Ti3SiN (Cmcm)
functional: ML-r2SCAN
room-temperature resistivity: 28.0 μΩ cm

Mg₂TlGa₁₅PIr₁₂ (P3m1, trigonal)
functional: ML-PBEsol with spin–orbit coupling
room-temperature resistivity: 35.8 μΩ cm